Within ML-r²SCAN, La2Cu3In (Fmmm) is found to have a Debye characteristic temperature of 175 K.
Within ML-r²SCAN, tetragonal Pb₄Gd₁₀O₃ (P4̄2m, No. 111) is found to have a Debye characteristic temperature of 224 K.
tetragonal Au₂MgTh₃ (I4/mcm, No. 140) was studied in ML-r²SCAN, where its Debye characteristic temperature equals 157 K.
Within ML-r²SCAN, Ca2BiWO6 (R3) is found to have a Debye characteristic temperature of 344 K.
Within ML-r²SCAN, tetragonal Pd₁₄MnMg (P4/mmm, No. 123) is found to have a Debye characteristic temperature of 311 K.
Within ML-r²SCAN+rVV10, Ni3SnAs4P3 (F222) is found to have a Debye characteristic temperature of 392 K.
Within ML-r²SCAN, Hf4Ir5Ga (P4/mmm) is found to have a Debye characteristic temperature of 262 K.
Sr4AgAl3 (Pmm2) was studied in ML-r²SCAN, where its Debye characteristic temperature equals 208 K.
Ca3FeTe4 (Cmmm) was studied in ML-r²SCAN+rVV10, where its Debye characteristic temperature equals 252 K.
Within ML-r²SCAN+U, orthorhombic MnH₁₂Pd₂C₁₁O₉ (Cmmm, No. 65) is found to have a Debye characteristic temperature of 306 K.
Within ML-r²SCAN, orthorhombic IrPdV (Fmmm, No. 69) is found to have a Debye characteristic temperature of 377 K.
Within ML-r²SCAN, monoclinic InRhBa₂ (Cm, No. 8) is found to have a Debye characteristic temperature of 102 K.
Within ML-r²SCAN+rVV10, monoclinic Tm₂Y₈GeSb₇ (Cm, No. 8) is found to have a Debye characteristic temperature of 280 K.
orthorhombic MnLiB₂Te₄ (Fmm2, No. 42) was studied in ML-r²SCAN+rVV10, where its Debye characteristic temperature equals 214 K.
Within ML-r²SCAN, tetragonal SrLa₄CdSi₂Rh₂ (P4̄, No. 81) is found to have a Debye characteristic temperature of 201 K.
Within ML-r²SCAN+rVV10, Sr2La18Ag2Sb3Te9As8 (Pmm2) is found to have a Debye characteristic temperature of 237 K.
Mg14ZnCoO16 (Pmmm) was studied in ML-r²SCAN+U, where its Debye characteristic temperature equals 883 K.
orthorhombic Pb₃Pd₃InY₇ (Amm2, No. 38) was studied in ML-r²SCAN, where its Debye characteristic temperature equals 216 K.
monoclinic Mo₂ScO₅ (Cc, No. 9) was studied in ML-r²SCAN+U, where its Debye characteristic temperature equals 527 K.
tetragonal AuPtGa₅ (P4/m, No. 83) was studied in ML-r²SCAN, where its Debye characteristic temperature equals 181 K.
Within ML-r²SCAN+rVV10, S2O3F2 (P-1) is found to have a Debye characteristic temperature of 217 K.
Within ML-r²SCAN, triclinic Ti₂Zr₃Ge₁₀O₃₀ (P1̄, No. 2) is found to have a Debye characteristic temperature of 687 K.
monoclinic Pt₇RhB₃ (Cm, No. 8) was studied in ML-r²SCAN, where its Debye characteristic temperature equals 242 K.
Within ML-r²SCAN, orthorhombic InZrCu₆ (Pmm2, No. 25) is found to have a Debye characteristic temperature of 314 K.
Within ML-r²SCAN, cubic GaYF₆ (Fm3̄m, No. 225) is found to have a Debye characteristic temperature of 450 K.
monoclinic ZnNi₄Mg (C2/m, No. 12) was studied in ML-r²SCAN, where its Debye characteristic temperature equals 428 K.
Within ML-r²SCAN, hexagonal SnAuMo₄C₂ (P6̄m2, No. 187) is found to have a Debye characteristic temperature of 394 K.
Within ML-r²SCAN, Ca4CrCN2 (P2/m) is found to have a Debye characteristic temperature of 410 K.
orthorhombic WNb₅Te₄ (Cmmm, No. 65) was studied in ML-r²SCAN+rVV10, where its Debye characteristic temperature equals 230 K.
tetragonal Hf₂GaTe₂Au (P4̄2m, No. 111) was studied in ML-r²SCAN, where its Debye characteristic temperature equals 228 K.
cubic Co₄MnTa (F4̄3m, No. 216) was studied in ML-r²SCAN, where its Debye characteristic temperature equals 400 K.
Within ML-r²SCAN+rVV10, orthorhombic La₅As₄Sb (Immm, No. 71) is found to have a Debye characteristic temperature of 276 K.